Estimated by a model fitted to DFT

crystal & space group & case & method & remark & result \\
\hline
monoclinic HfO2 & - & extra, interstitial Ni atom beside an extra, interstitial Mn atom & ML-predicted HSE06 & - & binding energy (positive if they attract) (Fermi level at the host's own trapped hole's level) -2.95 eV \\
alpha-Al2O3 & R-3c & 1NN complex of one O atom in an interstitial position with the Cl_O substitutional defect & ML-predicted HSE06 & shallow levels aren't counted & ε(+1/-1) above the valence band maximum 3.68 eV \\
silicon & - & Na interstitial adjacent to Cl at an interstitial site & ML-HSE06 & shallow levels aren't counted & thermodynamic +1/0 level above the valence band 0.86 eV \\
monoclinic ZrO2 & - & Al on Zr's site next to W on Zr's site & surrogate HSE06 & - & fixed-charge binding energy for Al_Zr(-1) + W_Zr(+1) → Al_Zr–W_Zr(0) 0.41 eV \\
4H-SiC & - & complex of C on the Si site and Ti in place of one Si atom & ML-predicted HSE06 & - & neutral complex dissociation energy 0.07 eV \\
β-Ga2O3 & - & 1NN complex of Mg occupying one Ga site with the La_Ga substitutional defect & ML-estimated HSE06 & - & binding energy (positive if they attract) (Fermi level at the host's own trapped hole's level) 0.31 eV \\
w-AlN & - & nearest-neighbour configuration of substitutional Ca on the Al site and Al occupying one N site & estimated HSE06 & shallow levels aren't counted & ε(-2/-3) above the valence band maximum 5.32 eV \\